Estimates only: a machine-learned model predicted what each named method would give, and no value below is a calculation or measurement. Some random noise has been added.

The estimated hybrid DFT (HSE06) prediction for the binding energy (positive if they attract) (between neutral defects) of a Ta–Nb defect pair (Ta_i–Nb_W) in 2H-WS2 is 1.7 eV.
Next is interstitial Na next to interstitial Sc in α-quartz SiO2 (P3221), where estimated hybrid DFT (HSE06) puts the pairing energy (isolated defects minus complex) for neutral defects at 0.3 eV.
For the binding energy (positive if they attract) (between neutral defects) of the boron interstitial next to the platinum interstitial in zinc-blende silicon carbide, estimated hybrid DFT (HSE06) yields 2.5 eV.
Note on Ba on Zr's site next to interstitial Na in ZrSiO4 (I41/amd): binding energy (positive if they attract) (between neutral defects) with estimated hybrid DFT (HSE06) is 6.0 eV.
The defect-pair binding energy that estimated hybrid DFT (HSE06) assigns to monolayer WSe₂ containing silicon at a site normally held by Se and substitutional cadmium on the W site as nearest neighbours (remark: all defects neutral) is about 1.18 eV.
Method: estimated hybrid DFT (HSE06); property: binding energy (positive means attraction) for neutral defects; structure: the Sr-As pair (Sr_La–As_O) in rhombohedral perovskite AlLaO3; value: about 0.8 eV.
The estimated hybrid DFT (HSE06) functional places the binding energy (positive if they attract) (between neutral defects) for the Li-N pair (Li_i–N_i) in sinoite (disilicon dinitride oxide) at 3.8 eV.
For a pair of adjacent defects in monolayer MoS₂ comprising one boron atom adsorbed on the sheet and the ruthenium adatom, the binding energy (neutral pair relative to its separate neutral parts, positive if bound) expected from estimated hybrid DFT (HSE06) is about 2.89 eV.
Our estimated hybrid DFT (HSE06) estimate of the binding energy (positive means attraction) for neutral defects for the C_i-Va_Y associate in cubic Y2O3 is 6.55 eV.
For the (Zr_i–Ba_Si) defect complex in beta-Si3N4, the estimated hybrid DFT (HSE06) complex binding energy (energy cost of separating the pair) for neutral pair from neutral constituents is 8.3 eV.
With estimated hybrid DFT (HSE06), the binding energy of the complex (neutral pair from neutral constituents, energy released on pairing) for the (V_Te + W_Cd) complex in zincblende CdTe (F-43m) is 0.37 eV.
Going by estimated hybrid DFT (HSE06), the binding energy for neutral pair from neutral constituents (energy released on pairing) for a nearest-neighbor N_{i}–Ge_{Mg} pair in B1 magnesium oxide should be about 4.1 eV.
For a Bi atom occupying a N lattice site neighboring a Bi atom occupying a N lattice site in beta-N₄Si₃, the estimated hybrid DFT (HSE06) association energy for neutral defects (positive means attraction) is -0.1 eV.
The estimated hybrid DFT (HSE06) binding energy (positive if they attract) (between neutral defects) for F on N's site next to interstitial Ag in wurtzite GaN (P63mc) is 1.98 eV.
With estimated hybrid DFT (HSE06), the binding energy E_b (neutral defects, isolated defects minus complex) for a pair made of an interstitial Mo atom and a substitutional Bi impurity at the O site (Mo(i)–Bi(O)) in beta-gallium oxide is 1.7 eV.
